* C10H8CoLa2O6V2 (P-1): ML-r²SCAN+rVV10 largest local spin moment inside an integration sphere 2.04 μB
* Ba8Pu4ZnBi3O24 (P2_1/c): ML-r²SCAN+U largest local spin moment inside an integration sphere 2.59 μB
* Y8Sc3Zn6Ir4 (P422): ML-r2SCAN meta-GGA largest local spin moment inside an integration sphere 0.10 μB
* Ba3Mn2TiO9 (P4/mbm): ML-r²SCAN+U largest local spin moment inside an integration sphere 2.53 μB
* La2MnAl7Pt5Rh3 (P-4m2): ML-r2SCAN meta-GGA largest local spin moment inside an integration sphere 3.88 μB
* Mg3NiO(PO4)2 (P21/c): ML-r²SCAN+U largest local spin moment inside an integration sphere 1.73 μB
* ZnNiCl4 (C2/c): ML-r²SCAN+U largest local spin moment inside an integration sphere 1.73 μB
* CsCo2S2 (I4/mmm): ML-r2SCAN meta-GGA largest local spin moment inside an integration sphere 2.03 μB
* Zn2Mn(AsS4)2 (P-1): ML-r²SCAN+U largest local spin moment inside an integration sphere 4.31 μB
* ScCuO4 (Cmmm): ML-r2SCAN meta-GGA largest local spin moment inside an integration sphere 0.58 μB
* Cu3ScS6 (Cmmm): ML-r2SCAN meta-GGA largest local spin moment inside an integration sphere 0.38 μB
* ZnMo2F12 (R-3): ML-r²SCAN+U largest local spin moment inside an integration sphere 0.56 μB
* LiFe(PO4)2 (P2_1/m): ML-r²SCAN+U largest local spin moment inside an integration sphere 4.02 μB
* Re6RuNi5 (Cmmm): ML-r2SCAN meta-GGA largest local spin moment inside an integration sphere 0.39 μB
* ScCrMn (I212121): ML-r2SCAN meta-GGA largest local spin moment inside an integration sphere 3.43 μB
* Eu3Zn2Ni7 (Cc): ML-r²SCAN+U largest local spin moment inside an integration sphere 6.62 μB
* LiCuMnSe2 (I-4m2): ML-r2SCAN meta-GGA largest local spin moment inside an integration sphere 4.17 μB
* PbFe3(VO4)(SO4)(OH)6 (R3m): ML-r²SCAN+U largest local spin moment inside an integration sphere 4.03 μB
* FeGeNbO6 (P4_2nm): ML-r²SCAN+U largest local spin moment inside an integration sphere 4.06 μB
* Ti5VP2 (P-4m2): ML-r2SCAN meta-GGA largest local spin moment inside an integration sphere 0.48 μB
* NiMoPt2Se2O7 (I-4m2): ML-r²SCAN+U largest local spin moment inside an integration sphere 1.68 μB
* Fe2Pd5Rh2 (I-4m2): ML-r2SCAN meta-GGA largest local spin moment inside an integration sphere 3.49 μB
* Mg2MnNbMo5Au8 (Pm): ML-r2SCAN meta-GGA largest local spin moment inside an integration sphere 3.98 μB
* Hf6Ga6Fe4Co3Ni2Pt3 (P-3m1): ML-r2SCAN meta-GGA largest local spin moment inside an integration sphere 2.18 μB
* Fe(BrO3)3 (P63): ML-r2SCAN meta-GGA largest local spin moment inside an integration sphere 3.97 μB
* Rb6Ba6Pu3U8Pb2S30 (C2/m): ML-r²SCAN+rVV10 largest local spin moment inside an integration sphere 4.37 μB
* La2MnTe4 (Fd-3m): ML-r²SCAN+rVV10 largest local spin moment inside an integration sphere 4.40 μB
* NpPd2Si2 (I4/mmm): ML-r2SCAN meta-GGA largest local spin moment inside an integration sphere 3.78 μB
* N3CoSe3 (Cmcm): ML-r2SCAN meta-GGA largest local spin moment inside an integration sphere 1.46 μB
* Zn2CuWO6 (P21/c): ML-r²SCAN+U largest local spin moment inside an integration sphere 0.70 μB
* ScCu2Zn (Fm-3m): ML-r2SCAN meta-GGA largest local spin moment inside an integration sphere 0.22 μB
* AgV2S4 (C2/m): ML-r²SCAN+rVV10 largest local spin moment inside an integration sphere 1.28 μB